O in the Al matrix (T = 750 K) | ML-DFT-r2SCAN | GB segregation free energy -0.30 eV
F in Cu at 450 K | ML-DFT-r2SCAN | GB segregation free energy -0.99 eV
Hf in the Cu matrix (T = 750 K) | ML-DFT-r2SCAN | GB segregation free energy -0.83 eV
Nb in the Pd matrix (T = 550 K) | ML-DFT-r2SCAN | GB segregation free energy -0.09 eV
I in Cu at 450 K | ML-DFT-r2SCAN | GB segregation free energy -1.31 eV
H in the Ta matrix (T = 750 K) | ML-DFT-r2SCAN | GB segregation free energy -0.60 eV
B in the Rh matrix (T = 600 K) | ML-DFT-r2SCAN | GB segregation free energy -1.18 eV
S in the Ni matrix (T = 400 K) | ML-DFT-r2SCAN | GB segregation free energy -1.29 eV
Mo in the Rh matrix (T = 600 K) | ML-DFT-r2SCAN | GB segregation free energy -0.16 eV
Y in Ru at 800 K | ML-DFT-r2SCAN | GB segregation free energy -1.09 eV
Cl dissolved in Co (hcp) at 400 K | ML-DFT-r2SCAN | GB segregation free energy -1.13 eV
Os in the Mo matrix (T = 600 K) | ML-DFT-r2SCAN | GB segregation free energy -0.90 eV
Br in the Ni matrix (T = 550 K) | ML-DFT-r2SCAN | GB segregation free energy -1.27 eV
Sn in Pd at 850 K | ML-DFT-r2SCAN | GB segregation free energy -0.22 eV
K in the Ni matrix (T = 500 K) | ML-DFT-r2SCAN | GB segregation free energy -2.02 eV
Sc in the Pt matrix (T = 400 K) | ML-DFT-r2SCAN | GB segregation free energy -0.23 eV
Ca in the Pd matrix (T = 900 K) | ML-DFT-r2SCAN | GB segregation free energy -0.50 eV
Ca in the Ti matrix (T = 400 K) | ML-DFT-r2SCAN | GB segregation free energy -0.36 eV
C in W at 800 K | ML-DFT-r2SCAN | GB segregation free energy -2.80 eV
O in the Al matrix (T = 500 K) | ML-DFT-r2SCAN | GB segregation free energy -0.34 eV
Na in the Mo matrix (T = 400 K) | ML-DFT-r2SCAN | GB segregation free energy -1.24 eV
Li in Al at 550 K | ML-DFT-r2SCAN | GB segregation free energy -0.22 eV
In in the Ag matrix (T = 800 K) | ML-DFT-r2SCAN | GB segregation free energy -0.11 eV
Hg in the Ru matrix (T = 400 K) | ML-DFT-r2SCAN | GB segregation free energy -0.92 eV